These calculated values have been blurred a little, so none is exact.

Evaluating the transition level below conduction band (+1/0) for a nearest-neighbor Re(W)–O(S) pair in 2H-tungsten disulfide (P6₃/mmc) with approximate hybrid DFT (HSE06) gives 0.59 eV.
Our approximate hybrid DFT (HSE06) estimate of the transition level below conduction band (-2/-3) for Mg on Hf's site next to Ta on Hf's site in monoclinic HfO2 (P21/c) is about -0.12 eV.
Q: What is the approximate hybrid DFT (HSE06) transition level below conduction band (+3/+2) for Y on Al's site next to a vacancy of O in alpha-Al2O3 (R-3c) (remark: a lower state of Y_Al–v_O(+3) may be missing)? A: about 7.93 eV.
[approximate hybrid DFT (HSE06)] The transition level below conduction band (+1/0) for a nearest-neighbor Sc(Hf)–La(Hf) pair in monoclinic hafnium oxide (remark: the host may rearrange around La_Hf–Sc_Hf(+1); a lower state of La_Hf–Sc_Hf(+1) may be missing; the host may rearrange around La_Hf–Sc_Hf(0)) is 5.0 eV.
For Al on Sn's site next to Zn on Sn's site in rutile SnO2 (P42/mnm), the transition level below conduction band (-2/-3) expected from approximate hybrid DFT (HSE06) is 0.9 eV.
Approximate hybrid DFT (HSE06) predicts the transition level below conduction band (0/-1) for Al on Ge's site next to a vacancy of O in alpha-quartz GeO2 (P3121) to be about 1.92 eV.
If you need the transition level below conduction band (-1/-2) for a nearest-neighbor Vac(In)–Sn(In) pair in CuAu-I ordered InGaAs₂ (P4̄m2, ordered alloy) (remark: Sn_In–v_In can rearrange into a lower defect), approximate hybrid DFT (HSE06) gives 0.1 eV.
For a nearest-neighbor Hf(Al)–Cl(O) pair in corundum (alumina) (remark: the host may rearrange around Cl_O–Hf_Al(-2); the host may rearrange around Cl_O–Hf_Al(-3); some electrons of Cl_O–Hf_Al(-3) may be the host's own; a lower state of Cl_O–Hf_Al(-3) may be missing), the transition level below conduction band (-2/-3) expected from approximate hybrid DFT (HSE06) is 0.1 eV.
The approximate hybrid DFT (HSE06) data give the transition level below conduction band (0/-1) for Zr on Hf's site next to Zr on Hf's site in HfO2 (Pca21) as about 0.50 eV.
For a nearest-neighbor Fᵢ–Si(Hf) pair in m-hafnium oxide (remark: the host may rearrange around Si_Hf–F_i(0); Si_Hf–F_i can rearrange into a lower defect), the approximate hybrid DFT (HSE06) transition level below conduction band (0/-1) is about 4.08 eV.
The approximate hybrid DFT (HSE06) functional places the transition level below conduction band (+1/0) for Mg on In's site next to a vacancy of In in bixbyite In2O3 (Ia-3) (remark: the host may rearrange around Mg_In–v_In(+1)) at about 2.21 eV.
As for a nearest-neighbor Cuᵢ–Sr(Hf) pair in m-hafnium oxide, the transition level below conduction band (+1/0) with approximate hybrid DFT (HSE06) comes out at about 4.79 eV.
We consider a Vac(La) center in hexagonal lanthanum oxide (remark: the host may rearrange around v_La(-1)), for which the approximate hybrid DFT (HSE06) transition level below conduction band (-1/-3) is 3.5 eV.
Our approximate hybrid DFT (HSE06) estimate of the transition level below conduction band (0/-1) for a nearest-neighbor Zr(Y)–Al(Y) pair in bixbyite yttrium oxide is 0.40 eV.
